{"compound": "manganese(II) fluoride", "space_group": "No. 225", "system": "(111) facet", "method": "ML-r²SCAN+U", "ionization potential [eV]": 6.85}
{"compound": "melt-quenched amorphous S52Sb26Se22", "method": "an ML model of a learned potential", "mass per unit volume [g cm⁻³]": 3.93}
{"compound": "Sr4Zn2Ge8Pd5Pt7", "space_group": "No. 166", "method": "ML-r2SCAN meta-GGA", "ħω_p [eV]": 4.02}
{"compound": "melt-quenched amorphous SiO2-SrO-TiO2 (molar ratio 78:12:10)", "method": "ML-HSE06 hybrid DFT", "remark": "a learned potential made the glass", "estimated electronic gap counting tail states [eV]": 4.68}
{"compound": "FeMnAl2", "space_group": "No. 47", "method": "ML-r2SCAN meta-GGA", "ħω_p [eV]": 2.90}
{"compound": "melt-quenched amorphous Fe52C27B17Ta4", "method": "ML-r2SCAN meta-GGA", "remark": "a learned potential made the glass", "density (d) [g cm⁻³]": 7.39}
{"compound": "film of SrS (100) [Fm-3m] on Cu (110) [Fm-3m], coincidence cell 3", "method": "ML-r²SCAN+rVV10", "remark": "this method failed a lab check", "work of separation (WoS) [J/m²]": 1.14}
{"compound": "I4/mcm Ta2Ni(110) on Fm-3m CaTe(100)", "method": "ML-r²SCAN+rVV10 with HSE06 band edges", "remark": "this method failed a lab check", "Ec − EF at the interface [eV]": 0.38}
{"compound": "Ag6ZnSn", "space_group": "No. 38", "system": "(013) facet", "method": "ML-r2SCAN meta-GGA", "surface energy σ [J/m²]": 0.80}
{"compound": "Y2Zr9In3C5", "space_group": "No. 1", "system": "(-111) facet", "method": "ML-r2SCAN meta-GGA", "surface energy σ [J/m²]": 1.70}
{"compound": "Ca2EuSbBr3", "space_group": "No. 67", "method": "ML-r²SCAN+rVV10", "conduction-band effective mass [m₀]": 0.52}
{"compound": "Cs2AgVSe4", "space_group": "Fddd", "system": "(010) surface", "method": "ML-r2SCAN meta-GGA", "surface energy σ [J/m²]": 0.12}
{"compound": "ScRhAl", "space_group": "No. 62", "method": "ML-r2SCAN meta-GGA", "electron-phonon resistivity at 300 K [micro-ohm cm]": 40.0}
{"compound": "Ba2ZnAl", "space_group": "R3m", "system": "(11-23) surface", "method": "ML-r²SCAN+rVV10", "work function Φ [eV]": 2.60}
{"compound": "melt-quenched amorphous SiO2–Y2O3–Sc2O3 (69.3 mol% SiO2, 27.5 mol% Y2O3, 3.3 mol% Sc2O3)", "method": "ML-r2SCAN meta-GGA", "remark": "a learned potential made the glass", "estimated electronic gap counting tail states [eV]": 4.64}
{"compound": "SeO2Br2", "space_group": "No. 43", "system": "(111) facet", "method": "ML-r²SCAN+rVV10", "surface energy σ [J/m²]": 0.16}
{"compound": "ZnMnO(PO4)", "space_group": "C2/c", "method": "ML-r²SCAN+U", "estimated Eg [eV]": 1.41}
{"compound": "Sr3Zn2Ge2", "space_group": "No. 71", "system": "neutral vacant Ge site, under germanium-rich conditions", "method": "ML-r2SCAN meta-GGA", "E_form [eV]": 2.40}
{"compound": "NbMoMn3P5", "space_group": "No. 58", "method": "ML-r²SCAN+rVV10", "ħω_p [eV]": 2.14}
{"compound": "In0.375Ga0.625P–MgS0.8125Se0.1875 heterointerface, coherently strained to (001)-oriented GaAs", "method": "ML-HSE06 + spin-orbit coupling", "remark": "this method failed a lab check", "valence band lineup (In0.375Ga0.625P measured from MgS0.8125Se0.1875) [eV]": 1.82}
{"compound": "amorphous Si89Ti11 oxynitride with 26% N", "method": "ML-r2SCAN meta-GGA", "remark": "a learned potential made the glass", "energy of formation (E_form) [eV per atom]": -2.36}
{"compound": "film of NaBr (110) [Fm-3m] on CaO (100) [Fm-3m]", "method": "ML-r²SCAN+rVV10 with HSE06 band edges", "valence band lineup (NaBr measured from CaO) [eV]": -1.08}
{"compound": "K4Al2Ga2GeSb6", "space_group": "P-6", "method": "ML-HSE06 hybrid DFT", "estimated Eg [eV]": 0.94}
{"compound": "lead orthosilicate", "space_group": "No. 2", "method": "ML-r2SCAN meta-GGA", "remark": "without LO-TO splitting", "maximum zone-center phonon frequency (no LO-TO splitting) [cm-1]": 954}